Estimates from a network trained on simulations for real and hypothetical materials.

| Crystal | Space group | System | Method | Remark | Result |
|---|---|---|---|---|---|
| Sc2Li4C3Se | P4/mmm | - | ML-r2SCAN | - | heat of formation -0.57 eV/atom |
| zirconium dibromide | R3m | temperature: 300 | ML-r²SCAN+D4 | - | r2SCAN-BTE orientationally averaged lattice thermal conductivity at room temperature in the isotopically pure limit 16.1 W/(m·K) |
| SbRbMgPb | P21/m | - | ML-r2SCAN | - | effective mass of electrons 0.274 m_e |
| S2LaSe2 | C2/m | - | ML-r²SCAN and r²SCAN+rVV10 | - | high-frequency relative permittivity 6.40 |
| (010) CdZnS2 surface | Cm | from the bulk band edges | ML-r²SCAN+rVV10 | - | ionization potential 6.22 eV |
| Hf4CAs3 | I4/mmm | - | ML-r2SCAN | - | ρ(300 K) 29.4 μΩ·cm |
| Li2TaNbO6 | R3 | Nb_Ta, in the growth that favours it most | ML-r²SCAN with HSE06 band edges | further charges may be stable | formation energy (EF = Eg/2) 0.43 eV |
| C17H15N3S2 | P-1 | - | ML-HSE06 | - | predicted energy gap 3.20 eV |
| Y3TiB7 | Cmcm | - | ML-r2SCAN | - | G 144 GPa |
| amorphous As37Sb15Se48 | - | - | ML-r²SCAN with HSE06's shift | a learned potential made the glass; this method failed a lab check | predicted band gap energy by the Tauc method 1.29 eV |
| Sc4NbC4 | C2/m | - | ML-r2SCAN | - | compression modulus 147 GPa |
| Ca3Sn2S7 | P63 | - | ML-r²SCAN+rVV10 | - | heat of formation -1.43 eV/atom |
| (210) ZnGa2SiAs4 surface | P2221 | - | ML-RPBE | - | ΔE_ads(OH) at the RPBE level -0.28 eV |
| a-Pb0.38Ge0.3Nb0.17La0.15Ox | - | - | ML-r²SCAN with HSE06's shift | a learned potential made the glass; this method failed a lab check | predicted band gap energy by the Tauc method 3.79 eV |
| Bi4(P2Se6)3 | P-1 | Te on Se's site | ML-r²SCAN+rVV10 with HSE06 band edges | further charges may be stable | charge-state transition level (+1/0) referenced to the VBM 0.26 eV |
| 1L-ZrSe2/IrO2(110) | - | - | ML-r²SCAN+rVV10 with HSE06 band edges | this method failed a lab check | Ec − EF at the interface 0.71 eV |